Machine-learning estimates, not calculations

crystal, functional, work of separation W_sep [J m⁻²]
orthorhombic NiB(111) grown on orthorhombic Nb2C(100), ML-predicted r²SCAN+rVV10, 3.63